ML estimates for possibly hypothetical materials (not first-principles results):

Compound	Space group	Functional	Remark	Predicted energy gap [eV]
LaPd2MgP	P4/nmm	ML-HSE06 hybrid DFT	-	0.00
SrSeO3	Pnma	ML-HSE06 hybrid DFT	-	5.55
CsBaPrF6	I4mm	ML-PBE0	4f levels left out	9.00
MgAs2	I4122	ML-GW (G0W0 from r²SCAN)	-	1.76
C15H10CsAsO5	P21	ML-HSE06 hybrid DFT	-	4.16
Ba2OClF	P3m1	ML-DD-r²SCANH with spin-orbit coupling	-	6.18
ScAl15Co2As14P2	P1	ML-DD-r²SCANH	-	0.98
Pt3TiO8	R-3m	ML-HSE06 hybrid DFT	-	2.88
Nd4Hf3O12	P-1	ML-G0W0 with spin-orbit coupling	4f levels left out	6.40
AgMnBr6	C2/m	ML-HSE06 hybrid DFT	-	0.00
Ni2C6P2O9	P-43m	ML-HSE06 hybrid DFT	-	4.69
La2Cu2O5	Cm	ML-HSE06 hybrid DFT	-	2.74
RaAg2GeS4	P1	ML-DD-r²SCANH with spin-orbit coupling	-	2.24
CuInSeS	I212121	ML-DD-r²SCANH with spin-orbit coupling	-	0.85
Sn2Se3S	P-1	ML-HSE06 hybrid DFT	-	1.23
NiPd4O6	Cmcm	ML-HSE06 hybrid DFT	-	0.05
TbInZrS5	C2/m	ML-HSE06 hybrid DFT	4f levels left out	1.98
Ba9Hg2Se9	I4/mmm	ML-HSE06 hybrid DFT	-	1.62
Cs3UF6	C2/m	ML-HSE06 hybrid DFT	-	1.50
Na2BeSiS4	P21	ML-HSE06 hybrid DFT	-	4.56
Sr13H10N2O4	P-1	ML-HSE06 hybrid DFT	-	1.61
Pu26H32N2	P-1	ML-HSE06 hybrid DFT	-	0.00
Be2Zn7Cd2Se11	R3m	ML-DD-RSH-CAM with spin-orbit coupling	-	2.73
Cu2NiSiSe4	Fmm2	ML-HSE06 hybrid DFT	-	0.77
NaRuF7	Imma	ML-HSE06 hybrid DFT	-	3.05
Cu10Sn5Hg5Te15Se3S2	Cm	ML-HSE06+D3	-	0.38
KTi(HF2)F4	C2/c	ML-HSEsol	-	7.18
Cs2ZnTiSe4	Fddd	ML-DD-r²SCANH with spin-orbit coupling	-	3.68
As2ZrO5	P-1	ML-G0W0 with spin-orbit coupling	-	5.20
Sr4SnSb2O	F-43m	ML-HSE06 hybrid DFT	-	0.84
Lu5Si9N17	P-42m	ML-HSE06 hybrid DFT	-	3.66
C14H8Cl2N2O2	P21/c	ML-HSE06 hybrid DFT	-	3.40